crystal & symmetry & method & bulk modulus B [GPa] \\
\hline
Mg2InVO6 & P41212 & ML-DFT-r2SCAN & 155 \\
orthorhombic Sn$_5$Sb$_2$As$_4$Au$_{17}$ & Pmma & ML-DFT-r2SCAN & 87 \\
orthorhombic TaPdSe$_5$ & Cmcm & ML-r2SCAN+rVV10 & 41.7 \\
VMo2 & C2/m & ML-DFT-r2SCAN & 250 \\
YPBr4 & C2/c & ML-DFT-r2SCAN & 8.0 \\
CaAgGe & Imm2 & ML-DFT-r2SCAN & 63 \\
tetragonal Zn$_{11}$In & I4$_1$/amd & ML-DFT-r2SCAN & 78 \\
monoclinic Ti$_{16}$MgSi$_{31}$ & C2 & ML-DFT-r2SCAN & 144 \\
orthorhombic Sr$_2$MgGe$_2$Rh & Pnma & ML-r2SCAN+rVV10 & 55 \\
rhombohedral Cu$_3$Ho$_4$O$_8$ & R-3m & ML-DFT-r2SCAN & 129 \\
hexagonal Lu$_3$(SeO$_3$)$_4$F & P6$_3$ & ML-DFT-r2SCAN & 53 \\
trigonal Ca$_4$Cu$_{32}$Sn$_3$Sb$_9$ & P3m1 & ML-DFT-r2SCAN & 92 \\